Machine-learning estimates (not calculations)

[ML-r2SCAN] K₂Ba₄Sn₇Sb₂O₂₄(01-1) surface in #2: IP = 5.27 eV
[ML-r2SCAN] RhMn₂Cu in #123: predicted energy band gap = 0.00 eV
[ML-HSE06] Ag8ScAl7O16 in P1, C on Al's site (remark: further charges may be stable): trap level Et − Ev (+1/0) = 2.22 eV
[ML-HSE06] Gd24BiGa7O48 in Cm: optical dielectric constant = 3.85
[ML-r2SCAN] CdSc2O4 in Pccn, (010) surface: IP = 6.19 eV
[ML-PBEsol] MgTe₄AsIr₁₀ in #139: intrinsic resistivity at 300 K = 33.0 micro-ohm cm
[ML-HSE06] Mg4TeSe2S in I-42m: predicted energy band gap = 3.30 eV
[ML-r2SCAN+U] C13H11BrO2S in P-1: shear elastic modulus = 4.71 GPa